# A fitted model's guesses for real and hypothetical materials

## AuMgY₄ [F4̄3m]
ML-r²SCAN results
remark: probably metallic, and in good metals electrons carry most of the heat
minimum lattice thermal conductivity: 0.462 W/(m K)

## B₆Nb₂Ta₃ [Cmmm]
ML-r²SCAN results
remark: probably metallic, and in good metals electrons carry most of the heat
minimum lattice thermal conductivity: 1.85 W/(m K)

## LaRh₄Sn₆ [I4̄2m]
ML-r²SCAN results
remark: probably metallic, and in good metals electrons carry most of the heat
minimum lattice thermal conductivity: 0.684 W/(m K)

## Br₂Ca₂NiO₁₀Te₄ [P1̄]
ML-r²SCAN+U results
minimum lattice thermal conductivity: 0.673 W/(m K)

## AlAsSi [Pmn2₁]
ML-r²SCAN+rVV10 results
minimum lattice thermal conductivity: 1.01 W/(m K)

## Ni2TaTe3 [P21/m]
ML-r²SCAN+rVV10 results
remark: probably metallic, and in good metals electrons carry most of the heat
minimum lattice thermal conductivity: 0.406 W/(m K)

## LuO₆Ra₂Sc [R3]
ML-r²SCAN+U results
minimum lattice thermal conductivity: 0.88 W/(m K)

## Cu₄In₂Mg₃ [C2/m]
ML-r²SCAN results
remark: probably metallic, and in good metals electrons carry most of the heat
minimum lattice thermal conductivity: 0.775 W/(m K)